Surrogate-model predictions

Mo2B(101)/ScPt3(100) interface
functional: ML-r2SCAN+rVV10
W_sep: 4.91 J/m²

Si-terminated X1 oxyorthosilicate-type La2SiO5(010)/Pd(001) interface
functional: ML-r2SCAN+rVV10
remark: this method failed a lab check: a work of adhesion's change between two substrates
W_sep: 0.98 J/m²

TiRe(111)/MoSe2(0001) interface
functional: ML-r2SCAN+rVV10
remark: this method failed a lab check: work of separation
W_sep: 1.56 J/m²

Ibam Ti6Ge5(011) on Pnma Nd2S3(101)
functional: ML-r2SCAN+rVV10
remark: this method failed a lab check: work of separation
W_sep: 1.28 J/m²

TaIr3(111)/V5Si3(101) interface
functional: ML-r2SCAN+rVV10
W_sep: 5.14 J/m²

Cu3NbS4(100)/MgS(100) interface
functional: ML-r2SCAN+rVV10
W_sep: 0.85 J/m²

NbTe4(100)/Ta(100) interface
functional: ML-r2SCAN+rVV10
W_sep: 2.92 J/m²

P6/mmm HfB2(10-11) on R-3m CuCrO2(11-20)
functional: ML-r2SCAN+rVV10
remark: this method failed a lab check: work of separation
W_sep: 2.17 J/m²

AgScSe2(10-12)/ScAlN2(010) [wurtzite (10-10)] interface
functional: ML-r2SCAN+rVV10
W_sep: 1.34 J/m²

P63/mmc TaS2(0001) on Pnma SrHfO3(010)
functional: ML-r2SCAN+rVV10
remark: this method failed a lab check: work of separation
W_sep: 0.75 J/m²

HfN(100)/Cu(110) interface
functional: ML-r2SCAN+rVV10
W_sep: 2.34 J/m²

N-terminated ε-Fe2N-type Ta2N(11−21)/Al(111) interface
functional: ML-r2SCAN+rVV10
remark: this method has passed no lab check, and failed one on pairs that react
W_sep: 1.9 J/m²

IrGe4(10-11)/HgIn(11-20) interface
functional: ML-r2SCAN+rVV10
W_sep: 1.35 J/m²

molybdenum disilicide-type WSi2(001)/Ba(110) interface
functional: ML-r2SCAN+rVV10
remark: this method has passed no lab check, and failed one on pairs that react
W_sep: 2.32 J/m²

baryte-type BaSO4(100)/Co(0001) interface
functional: ML-r2SCAN+rVV10
remark: this method failed a lab check: a work of adhesion's change between two substrates
W_sep: 0.52 J/m²

VTc(110)/InAs(110) interface
functional: ML-r2SCAN+rVV10
remark: this method failed a lab check: work of separation
W_sep: 2.59 J/m²